Values estimated by a neural network:

When B24C4Fe72 metallic glass is calculated with ML-r2SCAN (remark: a learned potential made the glass; the modulus is about 15% above a fully relaxed glass's), the Young's modulus of elasticity is 194 GPa.
When KNdS2(10-14) covered by YNi2(111) is calculated with ML-r²SCAN+rVV10 with HSE06 band edges (remark: this method failed a lab check; 4f levels left out), the n-type Schottky barrier is 0.32 eV.
We ran ML-r2SCAN on a-SiO2/(Rb,In)Ox/a-HfO2 (Rb:In = 75:25 in the interlayer) (remark: a learned potential made the glass; this method failed a lab check; the HfO2 is largely crystalline) and found that its change in threshold voltage is -1.706 V.
When amorphous Si0.6Hf0.4O2 on SiGe is calculated with ML-r²SCAN with hybrid band edges, after melting in r²SCAN (remark: this method failed a lab check), the conduction band offset (barrier for electrons) is 2.83 eV.